Calculated results with some random noise added

Formula, Space group, Case, Functional, Remark, Result
diamond cubic Si, Fd-3m, Au on Si's site next to B on Si's site, approximate DFT-HSE06, -, binding energy (positive if they attract) (between neutral defects) 0.15 eV
La2O3, P-3m1, "B migration by the vacancy mechanism, hexagonal, on La's site, paired with a vacancy of La, charge -3", approximate DFT-r2SCAN, -, migration barrier (within the (0 0 1) plane) 1.57 eV
cuprite Cu2O, -, V_O-Mg_Cu associate, approximate DFT-HSE06, Mg_Cu–v_O(0) has rearranged away from the named sites, transition level above valence band (0/-1) 1.75 eV
AlN, -, H_i-Hf_Al associate, approximate DFT-HSE06, -, transition level above valence band (+2/0) 2.16 eV
monoclinic HfO2, P2_1/c, Zr_Hf-Sr_Hf associate, approximate DFT-HSE06, -, transition level above valence band (0/-1) 0.82 eV
beta-Ga2O3, -, H_i-Li_Ga associate, approximate DFT-HSE06, -, binding energy (positive if they attract) (Li_Ga(0) + H_i(+1) → Li_Ga–H_i(+1)) 0.16 eV
MgO, -, Li_Mg-Li_Mg associate, approximate DFT-HSE06, -, binding energy (positive if they attract) (Li_Mg(0) + Li_Mg(0) → Li_Mg–Li_Mg(0)) 0.2 eV
θ-Al2O3, -, "vacancy-assisted diffusion of substitutional indium on aluminum sites, q = -3", approximate DFT-HSE06, -, migration barrier (along [0 1 0]) 2.36 eV
AlAs, F-43m, "Zr migration by the interstitial mechanism, zinc-blende, charge +1, unpaired electrons: 3", approximate DFT-HSE06, "If the spin changes on the way, to 1 unpaired electrons, the barrier in r2SCAN could be as low as 1.82 eV", migration barrier (in all three dimensions) 2.53 eV
zircon-type ZrSiO4, -, "migration of the nickel interstitial, q = 0", approximate DFT-r2SCAN, -, migration barrier (along [0 0 1]) 0.22 eV
bixbyite In2O3, -, Ti_In-C_O associate, approximate DFT-HSE06, the host may rearrange around C_O–Ti_In(+5); C_O–Ti_In(+5) may not be converged; C_O(+6) may not be converged, binding energy (positive if they attract) (Fermi level at mid-gap) -1.04 eV
tetragonal SrTiO3, -, V_Sr-Nb_Ti associate, approximate DFT-HSE06, "sensitive to the host's soft mode; the perfect host can distort, which the reference lacks; the host may rearrange around Nb_Ti–v_Sr(+2); a lower state of Nb_Ti–v_Sr(+2) may be missing; the host may rearrange around v_Sr(0)", binding energy (positive if they attract) (Nb_Ti(+1) + v_Sr(0) + h⁺ → Nb_Ti–v_Sr(+2)) 0.34 eV